Estimated by a model fitted to DFT

- silicon, one Ni atom in an interstitial position adjacent to a single Cl interstitial: estimated HSE06 (remark: shallow levels aren't counted) location of ε(+1/0) above the valence band edge 1.02 eV
- 4H-SiC, complex of an indium atom occupying a carbon site and the silicon vacancy: ML-HSE06 (remark: shallow levels aren't counted) transition level above valence band (+1/0) 1.21 eV
- monoclinic HfO2, first-neighbour pair formed by substitutional B on the Hf site and La occupying one Hf site: estimated HSE06 (remark: shallow levels aren't counted) thermodynamic 0/-1 level above the valence band 1.45 eV
- monoclinic Ga2O3, complex of molybdenum replacing a gallium atom and a potassium atom at an interstitial site: ML-estimated HSE06 (remark: shallow levels aren't counted) ε(+3/+2) above the valence band maximum 1.69 eV
- rutile SnO2 (P42/mnm), substitutional Sb on the Sn sublattice next to interstitial N: ML-HSE06 (remark: shallow levels aren't counted) ε(+3/+2) above the valence band maximum 0.86 eV
- Hf0.5Zr0.5O2 in hafnia's polar orthorhombic form, with Hf and Zr in alternate (001) planes, nearest-neighbor pair of substitutional zinc on the hafnium sublattice and yttrium substituting for zirconium: ML-estimated HSE06 (remark: shallow levels aren't counted) E(+1/0) − E_VBM 0.62 eV
- 2H-MoS2 (P63/mmc), Cl in place of one S atom next to substitutional Y on the Mo sublattice: ML-estimated HSE06 (remark: shallow levels aren't counted) energy of the 0/-1 transition above the valence band top 0.25 eV
- bixbyite Y2O3, extra Co atom between lattice sites as a nearest neighbour of an interstitial Ni atom: estimated HSE06 (remark: shallow levels aren't counted) ε(-1/-2) − E_V 5.57 eV
- α-quartz SiO2 (P3221), complex of F replacing an O atom and a Re_Si substitution: ML-HSE06 (remark: shallow levels aren't counted) energy of the -1/-2 transition above the valence band top 7.22 eV
- m-ZrO2, nearest-neighbour configuration of an extra Fe atom between lattice sites and Ca at a site normally held by Zr: surrogate HSE06 (remark: shallow levels aren't counted) transition level above valence band (-1/-2) 4.2 eV
- cubic Sc2O3, Be_Sc-C_Sc complex: surrogate HSE06 (remark: shallow levels aren't counted) +3/+2 ionization level above the VBM 0.2 eV
- zinc-blende gallium arsenide (F-43m, cubic), interstitial vanadium next to a Ga interstitial: ML-HSE06 (remark: shallow levels aren't counted) transition level above valence band (+1/0) 1.22 eV
- zincite (ZnO), indium in place of one zinc atom next to a carbon interstitial: ML-HSE06 (remark: shallow levels aren't counted) transition level above valence band (+2/+1) 1.16 eV
- rutile GeO2 (P42/mnm), substitutional Cl on the O sublattice next to a H_i interstitial: ML-HSE06 (remark: shallow levels aren't counted) position of the +2/0 level above the VBM 3.69 eV
- α-Al2O3, F substituting for O as a nearest neighbour of Mn occupying one Al site: surrogate HSE06 (remark: shallow levels aren't counted) 0/-1 level relative to the VBM 6.88 eV
- 2H-AlN, 1NN complex of an interstitial Co atom with Te at a site normally held by N: ML-predicted HSE06 (remark: shallow levels aren't counted) energy of the +4/+3 transition above the valence band top 0.19 eV
- anatase TiO2, one Zn atom in place of a host Ti atom and Lu on the Ti sublattice on neighbouring sites: surrogate HSE06 (remark: shallow levels aren't counted) -1/-3 thermodynamic level (from VBM) 1.43 eV
- zinc-blende InP (F-43m), N on the P sublattice immediately neighbouring the Cl-on-P substitution: surrogate HSE06 (remark: shallow levels aren't counted) transition level above valence band (+2/+1) 1.06 eV
- diamond, complex of substitutional Sn on the C sublattice and a Cu atom at an interstitial site: surrogate HSE06 (remark: shallow levels aren't counted) 0/-1 level relative to the VBM 4.07 eV
- wurtzite BeO, Cd on Be's site next to interstitial Co: ML-HSE06 (remark: shallow levels aren't counted) transition level above valence band (-1/-3) 8.91 eV
- wurtzite GaN (P63mc), complex of a single Mn atom replacing Ga and substitutional Y on the Ga site at nearest-neighbour separation: estimated HSE06 (remark: shallow levels aren't counted) position of the +2/+1 level above the VBM 0.39 eV
- zinc-blende BAs, Sr occupying one B site in the first coordination shell of N at a site normally held by As: estimated HSE06 (remark: shallow levels aren't counted) transition level above valence band (0/-1) 0.88 eV
- crystalline InGaZnO4, with Ga and Zn ordered in rows, complex of substitutional Si on the Ga site and an empty Ga lattice site at nearest-neighbour separation: ML-HSE06 (remark: shallow levels aren't counted) transition level above valence band (+1/-2) 1.38 eV
- Ge-I, nearest-neighbor pair of interstitial germanium and a chlorine atom at an interstitial site: ML-HSE06 (remark: shallow levels aren't counted) ε(+1/0) − E_V 0.72 eV